crystal  method  remark  effective workfunction Φ$_{eff}$ [eV]
largely disordered Ta3Ca on amorphous ZrO2  ML-r2SCAN meta-GGA  a learned potential made the glass; this method failed a lab check  3.5
largely disordered Pb$_{3}$Ti on a-SiO$_{2}$  ML-r2SCAN meta-GGA  a learned potential made the glass; this method failed a lab check  3.9